Estimates for ideal, clean interfaces

estimated r2SCAN+rVV10 predicts that Fm-3m Au(111) on Cmce Ga(100) has an ideal work of separation of 1.92 J m-2. estimated r2SCAN+rVV10 gives Fd-3m ScNi2(110) on Amm2 KNbO3(010) (remark: this method failed a lab check: work of separation) an ideal work of separation of 1.69 J m-2. estimated r2SCAN+rVV10 gives I4/mmm TaNi2(001) on P4/mmm MnPt(001) an ideal work of separation of 4.29 J m-2. estimated r2SCAN+rVV10 predicts that Fm-3m TbTe(100) on I-42d CuPN2(101) (remark: this method failed a lab check: work of separation) has an ideal work of separation of 2.48 J m-2. estimated r2SCAN+rVV10 predicts that the Na2O(110)–CuPd(110) interface (remark: this method failed a lab check: a work of adhesion's change between two substrates) has an ideal work of separation of 1.36 J m-2. estimated r2SCAN+rVV10 gives F-43m BAs(110) on Fm-3m PbTe(110) an ideal work of separation of 0.87 J m-2. estimated r2SCAN+rVV10 predicts that Pnma YCuS2(001) on R-3m Sr2NBr(0001) has an ideal work of separation of 0.92 J m-2. estimated r2SCAN+rVV10 predicts that the MoSi-ended Mo3Si(001)–La(001) interface (remark: this method has passed no lab check, and failed one on pairs that react) has an ideal work of separation of 2.93 J m-2.